Estimates, from a fitted model

# ML-estimated thermal conductivity [W/(m K)]; ML-estimated enthalpy of formation ΔH_f [eV/atom]
K3Ga3CoSe7 = 1.09 -1.0
Gd2.9Pb0.1Fe5O12 = 4.12 -2.5
Ca0.8184Ge0.2046Se = 1.55 -1.8
TaVSb = 7.6 -0.23
CrIr2O6 = 23.4 -1.2
H13PCl2F6 = 1.14 -1.1
Ca0.9Sr0.1F2 = 5.2 -4.2
SrCe2CO6 = 1.96 -3.2
Hf4Cs2O9 = 3.00 -3.5
YbCo4Sb12 = 2.75 -0.26
Cs3Hg2C8F15 = 0.90 -1.6
ZnGe2O5 = 5.7 -1.9
KI3 = 0.58 -0.8
Mg3Ge3Ga2O12 = 4.32 -2.4
Tl12Sb4S13 = 0.427 -0.37
K1.25Rb0.75Mo4O13 = 1.83 -2.1
LuRbS3Zn = 1.56 -1.7
AgCo1.6Sn0.4S4 = 1.89 -0.45
Cl2FeO4 = 3.02 -0.53
Zn0.68Sr0.32Cl2 = 0.99 -1.9
Mn3Ge2Te6 = 1.60 -0.34
Cs9Er2Al3P8 = 0.79 -0.8
La2Al3Se2 = 15.3 -1.3
MnAsS3 = 2.80 -0.53
AgBr2Se3.94Te0.06 = 0.54 -0.20
Pd21Ga6Sb2 (Fm-3m) = 24.2 -0.49
Cd2Si (Fm-3m) = 10.5 0.03
MgNiBi = 44.8 -0.22
SrTi2Ni2O7 = 2.63 -2.6
LiLaSe0.2S1.8O8 = 2.39 -2.3
ScAgS2 = 1.37 -1.4
AlAgCl4 = 0.472 -1.5